ML estimates for real and hypothetical materials (not simulated directly):

According to ML-r²SCAN+rVV10, glassy silicon tantalum oxide (Ta/(Si+Ta) = 0.49) (remark: a learned potential made the glass) has an energy of formation from the elements of -3.0 eV per atom.
At the ML-r²SCAN+rVV10 level, amorphous Ta38Cu36Hf26 oxide (remark: a learned potential made the glass) shows an energy of formation from the elements of -2.8 eV per atom.
At the ML-r2SCAN level, amorphous Ni78P22 (remark: a learned potential made the glass) shows an energy of formation from the elements of -0.3 eV per atom.
According to ML-r²SCAN+rVV10, amorphous Si62Hf38 oxynitride with 49% N (remark: a learned potential made the glass) has an energy of formation from the elements of -2.2 eV per atom.